Within ML-r²SCAN, Ba₂Tl₂SeSF₂ in P4mm (remark: without LO-TO splitting) is found to have a highest Γ-point phonon frequency of 250 cm-1.
Within ML-r²SCAN, aluminum orthoarsenate in P2₁ (remark: without LO-TO splitting) is found to have a highest Γ-point phonon frequency of 1040 cm-1.